Machine-learning estimates, not calculations

Crystal & Symmetry & System & Functional & Remark & Result \\
\hline
C & Fd$\bar{3}$m, No. 227 & migration of the Bi interstitial, diamond-cubic, singly negative & ML-predicted HSE & - & migration barrier 6 eV \\
cubic In$_2$O$_3$ & - & $\mathrm{Fe_{i}}$-$\mathrm{Ti_{In}}$ complex & surrogate HSE & - & E$_b$ (Fermi level at the conduction band minimum, energy released on pairing) 0.15 eV \\
MgO & Fm-3m & F on O's site next to P on Mg's site & ML-predicted HSE & - & E$_b$ (($\mathrm{F_{O}}$–$\mathrm{P_{Mg}}$) (q = +2) from $\mathrm{F_{O}}$ (q = +1) + $\mathrm{P_{Mg}}$ (q = +1), energy released on pairing) 0.13 eV \\
diamond cubic Si & Fd$\bar{3}$m, No. 227 & $\mathrm{N_{i}}$-$\mathrm{Mn_{i}}$ complex & ML-HSE & - & E$_b$ (neutral pair from neutral constituents, energy released on pairing) 2.47 eV \\
AlN & P6$_3$mc, No. 186 & migration of the vanadium interstitial, wurtzite, net charge 0 & ML-predicted HSE & - & migration barrier 2.04 eV \\
rhombohedral AlLaO$_3$ & - & $\mathrm{Zr_{La}}$-$\mathrm{Ga_{La}}$ complex & estimated HSE & - & E$_b$ (Fermi level in the middle of the gap, energy released on pairing) 0.27 eV \\
α-quartz SiO$_2$ & - & $\mathrm{O_{i}}$-$\mathrm{Mg_{Si}}$ complex & ML-estimated HSE & - & E$_b$ (($\mathrm{Mg_{Si}}$–$\mathrm{O_{i}}$) (q = +1) from $\mathrm{Mg_{Si}}$ (q = +1) + $\mathrm{O_{i}}$ (q = 0), energy released on pairing) 2.7 eV \\
SiC & F$\bar{4}$3m, No. 216 & migration of the Ti interstitial, 3C, net charge 0 & ML-r²SCAN & - & migration barrier 2.13 eV \\
monoclinic ZrO2 & P21/c & Se on O's site next to Zn on Zr's site & surrogate HSE & shallow levels aren't counted & (0/2+) CTL above the VBM 1.64 eV \\
zinc-blende GaAs & - & $\mathrm{F_{i}}$-$\mathrm{Te_{As}}$ complex & estimated HSE & - & E$_b$ (neutral pair from neutral constituents, energy released on pairing) 1.69 eV \\
InGaZnO4 & P2/m & Be on Ga's site next to Ti on In's site, an ordered alloy & estimated HSE & - & E$_b$ (Fermi level in the middle of the gap, energy released on pairing) 0.35 eV \\
ZnO & P6$_3$mc, No. 186 & Zn-vacancy-assisted migration of Zn-site La, wurtzite, singly negative & ML-predicted r²SCAN & - & migration barrier 1.66 eV \\
hafnon (HfSiO$_4$) & - & $\mathrm{La_{Hf}}$-$\mathrm{In_{Si}}$ complex & surrogate HSE & - & E$_b$ (($\mathrm{In_{Si}}$–$\mathrm{La_{Hf}}$) (q = 0) from $\mathrm{In_{Si}}$ (q = 0) + $\mathrm{La_{Hf}}$ (q = 0), energy released on pairing) 0.33 eV \\
TiO$_2$ & P4$_2$/mnm, No. 136 & migration of the Sb interstitial, rutile, singly negative & surrogate r²SCAN & - & migration barrier 1.16 eV \\
YOF & R-3m & Zr migration by the interstitial mechanism, rhombohedral, charge +1 & ML-predicted r²SCAN & - & migration barrier 1.84 eV \\
SnO & P4/nmm, No. 129 & migration of the Be interstitial, tetragonal, doubly positive & ML-r²SCAN & - & migration barrier 0.72 eV \\
tetragonal SrTiO3 & I4/mcm & Mg on Sr's site next to interstitial vanadium (V, which isn't a vacancy) & surrogate HSE & shallow levels aren't counted & (0/+) CTL above the VBM 3.01 eV \\
monoclinic HfO$_2$ & P2$_1$/c, No. 14 & $\mathrm{Te_{O}}$-$\mathrm{Mn_{Hf}}$ complex & surrogate HSE & - & E$_b$ (($\mathrm{Mn_{Hf}}$–$\mathrm{Te_{O}}$) (q = +2) from $\mathrm{Mn_{Hf}}$ (q = 0) + $\mathrm{Te_{O}}$ (q = +2), energy released on pairing) 2.11 eV \\
BN & F-43m & Y on B's site next to Y on B's site & ML-estimated HSE & - & E$_b$ (neutral pair from neutral constituents, energy released on pairing) 0.1 eV \\
α-GaN & - & $\mathrm{Cl_{i}}$-$\mathrm{Ta_{Ga}}$ complex & ML-estimated HSE & shallow levels aren't counted & (2+/3+) CTL below the CBM 1.92 eV \\
cuprite Cu$_2$O & - & $\mathrm{H_{i}}$-$\mathrm{Zr_{Cu}}$ complex & ML-HSE & - & E$_b$ (($\mathrm{Zr_{Cu}}$–$\mathrm{H_{i}}$) (q = +1) from $\mathrm{Zr_{Cu}}$ (q = +1) + $\mathrm{H_{i}}$ (q = 0), energy released on pairing) 0.27 eV \\
rutile SnO2 & P42/mnm & Lu on Sn's site next to Ti on Sn's site & ML-predicted HSE & - & E$_b$ (($\mathrm{Lu_{Sn}}$–$\mathrm{Ti_{Sn}}$) (q = +2) from $\mathrm{Lu_{Sn}}$ (q = +1) + $\mathrm{Ti_{Sn}}$ (q = +1), energy released on pairing) 0.51 eV \\
Y2O3 & Ia-3 & As migration by the vacancy mechanism, bixbyite, on O's site, paired with a vacancy of O, charge +3 & estimated HSE & - & migration barrier 2.06 eV \\
2H-WS2 & P63/mmc & La on W's site next to Nb on W's site & surrogate HSE & - & E$_b$ (($\mathrm{La_{W}}$–$\mathrm{Nb_{W}}$) (q = -2) from $\mathrm{La_{W}}$ (q = -1) + $\mathrm{Nb_{W}}$ (q = -1), energy released on pairing) -0.5 eV \\
ZrHfO$_4$ & Pc, No. 7 & $\mathrm{S_{O}}$-$\mathrm{B_{Hf}}$ complex, ordered mixed crystal & surrogate HSE & - & E$_b$ (($\mathrm{B_{Hf}}$–$\mathrm{S_{O}}$) (q = -1) from $\mathrm{B_{Hf}}$ (q = -1) + $\mathrm{S_{O}}$ (q = 0), energy released on pairing) 1.91 eV \\
GaInAs$_2$ & P$\bar{4}$m2, No. 115 & migration of the H interstitial, ordered zinc-blende, singly negative & ML-estimated r²SCAN & - & migration barrier 0.72 eV \\
zinc-blende GaP & F-43m & Be on Ga's site next to Mo on Ga's site & estimated HSE & - & E$_b$ (($\mathrm{Be_{Ga}}$–$\mathrm{Mo_{Ga}}$) (q = -2) from $\mathrm{Be_{Ga}}$ (q = -1) + $\mathrm{Mo_{Ga}}$ (q = -1), energy released on pairing) -0.27 eV \\
La$_2$O$_3$ & P$\bar{3}$m1, No. 164 & migration of the Ag interstitial, hexagonal, doubly positive & ML-estimated r²SCAN & - & migration barrier 1.08 eV \\
zinc-blende ZnTe & - & $\mathrm{Be_{i}}$-$\mathrm{N_{Te}}$ complex & ML-HSE & - & E$_b$ (($\mathrm{N_{Te}}$–$\mathrm{Be_{i}}$) (q = -1) from $\mathrm{N_{Te}}$ (q = -1) + $\mathrm{Be_{i}}$ (q = 0), energy released on pairing) 0.74 eV \\
2H-MoS$_2$ & - & $\mathrm{Sr_{Mo}}$-$\mathrm{B_{Mo}}$ complex & surrogate HSE & - & E$_b$ (neutral pair from neutral constituents, energy released on pairing) 1.8 eV \\
alpha-Ge & - & $\mathrm{O_{i}}$-$\mathrm{Zn_{Ge}}$ complex & ML-estimated HSE & shallow levels aren't counted & acceptor ionization energy (-/0) 0.08 eV \\
β-Si3N4 & P63/m & Sn on Si's site next to a vacancy of N & ML-estimated HSE & shallow levels aren't counted & acceptor ionization energy (-/0) 2.73 eV \\